At the ML-DFT (r2SCAN) level, Ga5Sm (P6/mmm) shows a ρ(300 K) of 28.9 micro-ohm cm.
According to ML-DFT-PBEsol, AuNiV4C2 (P-6m2) has a ρ(300 K) of 41.9 micro-ohm cm.
At the ML-DFT (r2SCAN) level, Sn2Ca (P6/mmm) shows a ρ(300 K) of 34.6 micro-ohm cm.
At the ML-DFT (r2SCAN) level, Bi6Yb3Cs3Se2S7 (P2_1/c) shows a ρ(300 K) of 87 micro-ohm cm.
According to ML-DFT-PBEsol, Mo2VTi2 (R-3m) has a ρ(300 K) of 43.9 micro-ohm cm.
According to ML-DFT (r2SCAN), SnIrSm (P-62m) has a ρ(300 K) of 70 micro-ohm cm.
According to ML-PBEsol + spin-orbit coupling, Sc2Hf7N10 (Cmcm) has a ρ(300 K) of 26.7 micro-ohm cm.
According to ML-DFT-PBEsol, Sn3YbLi2Ge2Te8 (P-6m2) has a ρ(300 K) of 104 micro-ohm cm.
According to ML-DFT (r2SCAN), W2Ti7C6Sb2 (C2/m) has a ρ(300 K) of 44.9 micro-ohm cm.
According to ML-DFT (r2SCAN), Ni4Cu2NbTa3 (P6_3/mmc) has a ρ(300 K) of 53 micro-ohm cm.
According to ML-DFT (r2SCAN), V4Cu2O (I-42m) has a ρ(300 K) of 98 micro-ohm cm.
At the ML-DFT-PBEsol level, FeTh (Pnma) shows a ρ(300 K) of 86 micro-ohm cm.
At the ML-DFT (r2SCAN) level, W3CuCr4VHf3 (P-4m2) shows a ρ(300 K) of 42.3 micro-ohm cm.
According to ML-DFT (r2SCAN), YGe5 (Immm) has a ρ(300 K) of 28.7 micro-ohm cm.
At the ML-DFT (r2SCAN) level, Ni10MgSc (Pmmm) shows a ρ(300 K) of 9.6 micro-ohm cm.
According to ML-DFT (r2SCAN), ordered RhSn0.5Ge0.5 (P2_1) has a ρ(300 K) of 43.9 micro-ohm cm.